Estimated by a model fitted to DFT

Q: What does estimated HSE06 give for In_C with a neighbouring V_C in charge state +1 in SiC (3C)?
A: The activation energy for migration is 7.23 eV.

Q: What does estimated HSE06 give for a complex of iron at a hafnium site and the hafnium vacancy in m-HfO2?
A: The energy lowering upon pairing, Fe_Hf(-2) + v_Hf(-4) → Fe_Hf–v_Hf(-6) is -1.44 eV.